Estimates, from a fitted model

Each compound, then its ML-estimated thermal conductivity [W/(m K)]
RbNb0.25Sb0.75O3 is 1.64
Na5In3F14 (sodium indium fluoride) is 2.28
intermetallic TiPrSn is 2.51
K7Mn4Te8 (potassium manganese telluride) is 1.21
Li3Al3Cu2Ir4S14 is 2.80
Zr1.12Ir0.98Ge0.27Sb0.63 is 5.9
RbTi2LaO6 (rubidium titanium lanthanum oxide) is 2.10
Zn0.84Be0.04Mg0.1104Cs0.0096Se is 3.30
PtI2 (platinum iodide) is 2.54
Ba2.6La0.001F0.4 (barium lanthanum fluoride) is 3.38
GdBa4B3O10 is 1.52
MnSbTe2 is 1.57
cubic Zr0.9Ti0.1CoSb (zirconium titanium cobalt antimonide) (F-43m) is 11.9
FeLaS2O is 2.18
rhombohedral Ca0.5Hg0.5TiF6 (calcium mercury titanium fluoride) (R-3) is 1.04
Rb2AgBiBr6 (rubidium silver bismuth bromide) is 0.366
AgRbSe (silver rubidium selenide) is 0.88
tetragonal intermetallic Zr2CuBi3 (P-4m2) is 12.3
intermetallic RbMgBi is 2.57
Ti1.007Se1.4O0.6 is 2.72
LiY0.14Lu0.86F4 is 3.92
CuSb3 is 3.56
MnH6C2SeO6 is 1.57
CuSO2 is 1.78
hexagonal Ba4.93Nd0.07P3O12F (P6_3/m) is 1.70
Cs3As0.75Bi1.25Cl9 is 0.308
TiCo5P3 (titanium cobalt phosphide) is 4.35
Ag3BiSe4 (silver bismuth selenide) is 0.70
Hg2Al2S5 is 1.22
F is 2.33
monoclinic SO8As2 (P2_1/c) is 5.4
orthorhombic Se5Zr (Cmcm) is 2.80